Machine-learning estimates for materials that may not exist (not calculations):

a Rb₂SrF₄(110) slab (Pbam, no. 55) was studied in ML-r2SCAN, where its IP equals 6.05 eV.